crystalline Ta3NbN4 on amorphous HfO2 with 4.5 O/nm² between them / ML-r2SCAN (remark: a learned potential made the glass; this method failed a lab check) / effective work function: 4.59 eV
AlRh on Al2O3, interfacial oxygen 2 nm⁻² / ML-r2SCAN (remark: a learned potential made the glass; this method failed a lab check) / effective work function: 4.64 eV
crystalline Ta3ZrC4 on ZrO2 / ML-r2SCAN (remark: a learned potential made the glass; this method failed a lab check) / effective work function: 3.86 eV
CaZr on ZrO2, interfacial oxygen 4.5 nm⁻² / ML-r2SCAN (remark: a learned potential made the glass; this method failed a lab check) / effective work function: 3.52 eV
Ag3Re on ZrO2, interfacial oxygen 4.5 nm⁻² / ML-r2SCAN (remark: a learned potential made the glass; this method failed a lab check) / effective work function: 4.98 eV
largely disordered Ca3Al on Al2O3, interfacial oxygen 2 nm⁻² / ML-r2SCAN (remark: a learned potential made the glass; this method failed a lab check) / effective work function: 3.13 eV
Pt3Cr on Al2O3 / ML-r2SCAN (remark: a learned potential made the glass; this method failed a lab check) / effective work function: 5.07 eV
crystalline TiYC2 on amorphous SiO2 / ML-r2SCAN (remark: a learned potential made the glass; this method failed a lab check) / effective work function: 3.44 eV